Properties predicted by machine learning for real and hypothetical materials

* orthorhombic Mn$_{6}$Ni$_{5}$Ir (Cmmm): ML-DFT (r2SCAN) unscreened plasma frequency 3.75 eV
* Hg0.625Mg0.375Te/CdS0.375Te0.625 on CdTe(001): ML-HSE06+SOC (remark: this method failed a lab check) ΔE$_{v}$ (Hg$_{0.625}$Mg$_{0.375}$Te relative to CdS$_{0.375}$Te$_{0.625}$) 0.19 eV